These calculated values have been blurred a little, so none is exact

| formula | symmetry | system | method | remark | (0 0 1) in-plane migration barrier [eV] |
|---|---|---|---|---|---|
| SiC | P63mc | Ar migration by the interstitial mechanism, 4H, charge 0 | approximate DFT (r2SCAN) | At the highest saddle the closed shell isn't the lowest electronic state | 2.17 |